## Gd2O6S (space group P2_12_12_1, No. 19), interstitial oxygen
ML-r²SCAN with HSE06 band edges results
remark: further charges may be stable
donor level (+/0) above Ev: 1.3 eV

## Al2As2Ga2O9 (space group Pbam, No. 55), sulfur atom occupying an arsenic lattice site
ML-HSE06 results
remark: further charges may be stable
donor level (+/0) above Ev: 2.8 eV

## Al10O16Zn (space group R3m, No. 160), titanium atom occupying an aluminum lattice site
ML-HSE06 results
remark: further charges may be stable
donor level (+/0) above Ev: 3.9 eV

## Bi3LaTe6 (space group P2_1/m, No. 11), zirconium atom occupying a lanthanum lattice site
ML-r²SCAN+rVV10 with HSE06 band edges results
remark: further charges may be stable
donor level (+/0) above Ev: 0.9 eV

## Ni2O4Zr (space group P2/c, No. 13), vacancy on the oxygen sublattice
ML-r²SCAN with HSE06 band edges results
remark: further charges may be stable
donor level (+/0) above Ev: 2.5 eV

## B6Ba6O18RhY (space group R-3, No. 148), vacancy on the oxygen sublattice
ML-HSE06 results
remark: further charges may be stable
donor level (+/0) above Ev: 3.3 eV

## Ag2In2STe3 (space group C2, No. 5), terbium atom occupying a silver lattice site
ML-HSE06 results
remark: further charges may be stable; 4f levels left out
donor level (+/0) above Ev: 1.1 eV

## BLi3S3 (space group Pnma, No. 62), palladium atom occupying a lithium lattice site
ML-HSE06 results
remark: further charges may be stable
donor level (+/0) above Ev: 1.4 eV

## CaO6Y3 (space group P-1, No. 2), nitrogen atom occupying an oxygen lattice site
ML-HSE06 results
remark: further charges may be stable
donor level (+/0) above Ev: 1.5 eV

## Co2Ge3O3 (space group R-3, No. 148), fluorine atom occupying an oxygen lattice site
ML-r²SCAN with HSE06 band edges results
remark: further charges may be stable
donor level (+/0) above Ev: 1.0 eV

## Ba2GeO3 (space group Pm), F on O's site
ML-r²SCAN with HSE06 band edges results
remark: further charges may be stable
donor level (+/0) above Ev: 1.9 eV

## Ba3O5Si (space group I4/mcm, No. 140), chlorine atom occupying an oxygen lattice site
ML-r²SCAN with HSE06 band edges results
remark: further charges may be stable
donor level (+/0) above Ev: 4.7 eV